TiMnGa (space group R-3m) / ML-DFT (r2SCAN) (remark: without LO-TO splitting) / highest Γ-point phonon frequency: 297 cm⁻¹
cadmium sulfide (10-10)/ditantalum boride interface / ML-DFT (r2SCAN) / specific interface energy γi: 0.86 J m⁻²
β-Ga2O3–β-(Al0.625Ga0.375)2O3 heterointerface grown on β-Al0.5In0.25Ga1.25O3(001) / an ML model of a dielectric-dependent hybrid with spin–orbit coupling (remark: this method failed a lab check) / barrier height for holes going from β-Ga2O3 to β-Al1.25Ga0.75O3: 0.19 eV
CuRaBS3 (space group C2/m, monoclinic) / ML-DFT (r2SCAN) / me*: 0.61 mₑ
Ru(0001) on B-ended MgB2(0001) (aluminium diboride structure) / ML-r2SCAN+rVV10 (remark: this method failed a lab check) / ideal work of separation: 5.73 J m⁻²
Ag6La2O (space group P2, monoclinic) / ML-DFT (r2SCAN) / estimated band gap: 0.00 eV
Cu3Mn3MgS3O18 (space group P-1, triclinic), (100) facet, from the bulk band edges / ML-hybrid DFT (HSE06) / ionisation energy: 7.83 eV
amorphous Bi86Fe14 oxide / ML-r2SCAN with HSE06's shift (remark: a learned potential made the glass; this method failed a lab check) / estimated optical band gap (Tauc): 3.01 eV
gallium phosphide–SiGe (Ge content 56.25%) heterointerface grown on Si(001) / ML-HSE06 with spin–orbit coupling (remark: this method failed a lab check) / barrier height for electrons going from GaP to Si0.4375Ge0.5625: -0.20 eV
NbPa3Rb4As8 (space group R3, rhombohedral) / ML-r2SCAN, quasi-harmonic to first order / αV/3 at 300 K (r2SCAN): 14.1 10⁻⁶/K
LiTaBO4H (space group Cc, monoclinic) / ML-r2SCAN+U / shear modulus μ: 84 GPa
Li8Sb2Se (space group Immm, orthorhombic) / ML-hybrid DFT (HSE06) / estimated band gap: 1.36 eV